| formula | symmetry | case | theory | remark | result |
|---|---|---|---|---|---|
| Ni₅Ga₃ contact to O-terminated diamond(111) | - | - | ML-r2SCAN with HSE06 band edges | this method failed a lab check | n-type Schottky barrier 3.99 eV |
| magnesium nickel silicide MgNi₆Si₆ | P6/mmm | - | ML-r²SCAN | - | G 87 GPa |
| junction between In₀.₅₆₂₅Ga₀.₄₃₇₅As₀.₀₆₂₅P₀.₉₃₇₅ and In₀.₃₁₂₅Al₀.₆₈₇₅As₀.₄₃₇₅P₀.₅₆₂₅ (substrate: GaAs(001)) | - | - | ML-HSE06+SOC | this method failed a lab check | CBO (second layer − the first layer) 0.08 eV |
| Ti-Ta-Sn compound TiTaSn₄ | I4/mcm | - | ML-r²SCAN | - | E_form -0.07 eV per atom |
| glassy aluminum strontium oxynitride (Sr/(Al+Sr) = 0.22, N/(N+O) = 0.12) | - | - | ML-r2SCAN+rVV10 | a learned potential made the glass | Young's modulus 114 GPa |
| cadmium zinc telluride CdZnTe₂ | P4̄m2 | In_Cd | ML-r2SCAN+rVV10 with HSE06 band edges | further charges may be stable | (1+/0) thermodynamic transition level above the valence band edge 1.76 eV |
| Zn | Im-3m | dilute Ta solute | ML-r²SCAN | - | solution energy relative to the elemental solute 0.90 eV |
| NbO(AsO₄) | I4̄m2 | - | ML-DD-RSH-CAM with spin-orbit coupling | - | predicted energy gap 5.96 eV |
| KTa0.75Nb0.25O3/NaTaO3 on Ba0.5Pb0.5Zr0.5Ge0.5O3(001) | - | - | an ML model of a dielectric-dependent hybrid+SOC | this method failed a lab check | CBO (second layer − the first layer) 0.50 eV |
| francium indium chloride FrInCl₄ | C222₁ | - | ML-HSE | - | high-frequency relative permittivity 2.65 |
| AgAlGeS₄ | I4̄ | T = 300 K | ML-r²SCAN | - | isotopically pure lattice thermal conductivity 2.47 W/m·K |
| Y-Ga compound YGa | Cmcm | (110) slab | ML-RPBE | - | E_ads(N) from RPBE -1.20 eV |
| C₁₀H₁₂N₄O₅ | P1̄ | (001) slab, from the bulk band edges | ML-HSE | - | ionization potential (IP) 6.40 eV |
| TcCo7 | P-6m2 | - | ML-r²SCAN | - | electrical resistivity at 300 K 22.9 μΩ·cm |
| Ag₂Ga₂Te₃S | C2 | - | ML-r2SCAN and r2SCAN+rVV10 | - | static k value 11.5 |
| BaGeS₃ | Pnma | (100) slab | ML-r²SCAN | - | ionization potential (IP) 5.82 eV |
| calcium thiocyanate (Ca(SCN)₂) | C2/c | N–S exchange defect, charge: 0 | ML-r²SCAN | - | antisite pair formation energy (nearby sites) 0.94 eV |
| Ta6FeAl | Pm-3 | (111) surface | an ML model of the study of adsorption in HSE06 (starting from r2SCAN's structures) | - | H adsorption energy (HSE06) -1.16 eV |
| rubidium cadmium phosphide RbCd₄P₃ | P4/mmm | - | ML-r²SCAN | - | high-frequency relative permittivity 9.2 |
| CsH₂₀C₂₃NO₇ | P2/c | - | ML-r2SCAN+rVV10 | - | predicted energy gap 2.41 eV |
| glassy Ga₀.₁₃Ge₀.₃₆As₀.₀₇S₀.₄₄ | - | - | an ML model of a learned potential | - | density 3.79 g/cm³ |
| junction between β-Al₀.₅In₀.₂₅Ga₁.₂₅O₃ and β-In₀.₂₅Al₀.₇₅GaO₃ (substrate: β-AlIn₀.₅Ga₀.₅O₃(010)) | - | - | an ML model of a dielectric-dependent hybrid+SOC | this method failed a lab check | CBO (second layer − the first layer) 0.28 eV |
| glassy Ba₀.₅₁Zr₀.₃₅Y₀.₁₄O₁.₄₂ | - | - | ML-r2SCAN+rVV10 | a learned potential made the glass | density 5.27 g/cm³ |
| C₆H₆N₂O₂S | P2₁/c | N_S | ML-r2SCAN with HSE06 band edges | further charges may be stable | (1+/0) thermodynamic transition level above the valence band edge 0.26 eV |